ML estimates for real and hypothetical materials

When CoY2 (C2/m, No. 12) is calculated with ML-r2SCAN+rVV10, the interband part of Im ε(ω) at a photon energy of 0.75 eV is 35.